Surrogate-model predictions

| crystal | theory | remark | work of separation [J/m²] |
|---|---|---|---|
| AgCoO2(0001) [P63/mmc] on top of TiO2(110) [P42/mnm] | surrogate r²SCAN+rVV10 | - | 0.94 |
| KCl(100) [Fm-3m] on top of SrCuAs(10-10) [P63/mmc] | surrogate r²SCAN+rVV10 | - | 0.56 |
| Os(0001) [P63/mmc] on top of CaSnO3(10-14) [R-3] | surrogate r²SCAN+rVV10 | this method failed a lab check: work of separation | 1.7 |
| VH2(111) [Fm-3m] on top of Re(0001) [P63/mmc] | surrogate r²SCAN+rVV10 | - | 3.99 |
| Fm-3m TaC(100) on P42/mnm ZnSb2O6(100) | surrogate r²SCAN+rVV10 | this method failed a lab check: work of separation | 2.35 |
| K(110)/B2O3(01−11) interface | surrogate r²SCAN+rVV10 | this method failed a lab check: a work of adhesion's change between two substrates | 0.53 |
| Pd3Sn(110) [Pm-3m] on top of Cr3C2(001) [Pnma] | surrogate r²SCAN+rVV10 | - | 3.66 |
| Al(111) [Fm-3m] on top of Ca(111) [Fm-3m] | surrogate r²SCAN+rVV10 | - | 1.62 |
| AlP(110) [F-43m] on top of ScAlN2(110) [Pmc21] [wurtzite (10-10)] | surrogate r²SCAN+rVV10 | - | 1.43 |
| Tl(0001) [P63/mmc] on top of BN(0001) [P63/mmc] | surrogate r²SCAN+rVV10 | this method failed a lab check: work of separation | 0.42 |
| Au(110) [Fm-3m] on top of ZrIr3(100) [Pm-3m] | surrogate r²SCAN+rVV10 | - | 3.83 |
| MgS(100) [Fm-3m] on top of BaO(100) [Fm-3m] | surrogate r²SCAN+rVV10 | - | 0.42 |